These calculated values have been blurred a little, so none is exact.

Method: approximate hybrid DFT (HSE06); property: binding energy (positive if they attract) (between neutral defects); structure: the N_{O}–Al_{La} center in hexagonal La2O3 (P-3m1, #164); value: about -0.2 eV.
What does approximate DFT (r2SCAN) give for the segregation energy (from the interior of Si0.5Ge0.5) of substitutional In on Ge or Si sites at the Si0.5Ge0.5/Si(111) interface (0.65 × 10¹⁴ atoms per square centimeter) (remark: the alloy is an ordered stand-in)? 0.08 eV.
We consider the In0.5Ga0.5P/GaAs(001) heterojunction with an interfacial F interstitial (1.56 × 10¹⁴ atoms per square centimeter), for which the approximate DFT (r2SCAN) segregation energy (from the interior of GaAs) is -0.3 eV.
Modelling vacancy-mediated Zn diffusion on the Al sublattice in corundum Al2O3 (R-3c, #167, 4- charge state) (remark: The guest and the vacancy have formal charges of one sign, so they may repel, and be kept together only by the definition) with approximate DFT (r2SCAN), one finds that the upper bound on the migration barrier (in all three dimensions) is 2.52 eV.
For AlN(11-20) on a Lu2O3(100) substrate, approximate r²SCAN+rVV10 gives the work of separation as 1.6 J/m².
The approximate hybrid DFT (HSE06) prediction for the metastable transition level above valence band (+1/0) of the P_{Ge}–Bi_{Ge} center in diamond-cubic Ge is about 0.49 eV.
The approximate DFT (r2SCAN) migration barrier (along [0 1 0]) for Zr interstitial migration in ordered crystalline InGaZnO4 (P2/m, #10, 4+ charge state) (remark: In r2SCAN a form with the displaced host atom further from the guest, or the host further rearranged, lies up to 0.9 eV below the lowest compact form) is about 1.88 eV.
Going by approximate HSE06 with spin–orbit coupling, the electron barrier from the first layer into the second for a MgSe/Cd0.75Mg0.25S0.5625Se0.4375 heterostructure on a (001) MgS0.5625Te0.4375 substrate should be -0.90 eV.
